Machine-learning estimates, not calculations

We ran estimated r²SCAN+rVV10 on a film of CuAu(101) on C-terminated WC(0001) (tungsten carbide type) (remark: this method has passed no lab check, and failed one on pairs that react) and found that its interface separation energy is 3.27 J/m².

When P63/mmc Nd(0001) grown on Cmcm ScGe(001) is calculated with estimated r²SCAN+rVV10, the work of separation per unit area is 2.02 J/m².

We ran estimated r²SCAN+rVV10 on I-42d CdGeAs2(100) grown on R-3m CuRhO2(10-11) and found that its work of separation per unit area is 1.88 J/m².

When a film of Ba(110) on Mo2N(101) (anti-anatase type) is calculated with estimated r²SCAN+rVV10 (remark: this method has passed no lab check, and failed one on pairs that react), the interface separation energy is 2.37 J/m².

When Fm-3m Co2MnAl(111) grown on P-62m TaN(10-10) is calculated with estimated r²SCAN+rVV10, the work of separation per unit area is 4.57 J/m².

When Pmmn Cu3Al(001) on R-3m RbDyS2(10-11) is calculated with estimated r²SCAN+rVV10 (remark: this method failed a lab check: work of separation), the work of separation per unit area is 0.87 J/m².

When P63/mmc Ho(10-10) grown on Pm-3m YMg(110) is calculated with estimated r²SCAN+rVV10, the work of separation per unit area is 2.01 J/m².

When P4/mmm TiAl(001) grown on P21/c XeF3(10-1) is calculated with estimated r²SCAN+rVV10 (remark: this method failed a lab check: work of separation), the work of separation per unit area is 7.43 J/m².